Surrogate-model predictions for real and hypothetical materials (not first-principles results):

the (010) orthorhombic Pa-Pt compound Pa5Pt4 surface (space group Pnma) was studied in ML-r²SCAN, where its vacuum work function equals 3.47 eV.